K0.5Na0.5Nb0.5Sb0.5O3/BaTiO3 on SrTiO3(001)
functional: an ML model of a dielectric-dependent hybrid+SOC
remark: this method failed a lab check
ΔE$_c$ (BaTiO$_3$ relative to K$_{0.5}$Na$_{0.5}$Nb$_{0.5}$Sb$_{0.5}$O$_3$): -0.96 eV